ML estimates (not calculations):

the ZrZn2/Si(110) contact was studied in ML-r²SCAN, where its interface energy equals 0.28 J/m².
Within ML-r²SCAN, the NbRh/BAs(001) contact is found to have an interface energy of 0.76 J/m².
Within ML-r²SCAN, the Mo3Si/4H-SiC(000-1) contact is found to have an interface energy of 2.21 J/m².
BeCu on AlGaSb2(001) was studied in ML-r²SCAN, where its interface energy equals 1.19 J/m².
Within ML-r²SCAN, the Ti2Pd3/AlGaN2(000-1) contact is found to have an interface energy of 0.59 J/m².
the TiH2/SiGe(110) contact was studied in ML-r²SCAN, where its interface energy equals 1.07 J/m².
Within ML-r²SCAN, the VCoSi/4H-SiC(0001) contact is found to have an interface energy of 2.65 J/m².
the TiPt8/GaAs(110) contact was studied in ML-r²SCAN, where its interface energy equals 0.22 J/m².
the Ru2Si/InGaP2(001) contact was studied in ML-r²SCAN, where its interface energy equals 0.64 J/m².
the ErAs/GaN(10-10) contact was studied in ML-r²SCAN, where its interface energy equals 1.43 J/m².
Within ML-r²SCAN, the PdAs2/N-terminated diamond(001) contact is found to have an interface energy of 3.97 J/m².
Within ML-r²SCAN, the YPd3/SiGe(110) contact is found to have an interface energy of 0.03 J/m².